Estimates, from a fitted model

# ML-estimated energy of formation [eV/atom]; ML-estimated average volume per atom [Å³]
Cu2NpS3: -1.11 19.00
neptunium dihydride (NpH2): -0.50 12.42
U7K2: 0.16 30.4
Ac2NH2F: -1.83 16.89
ThGe2O2: -2.27 17.18
YbPo3: -0.73 33.1
AgNpPr2O6: -3.07 14.53
OsCdUBaO7: -2.43 14.39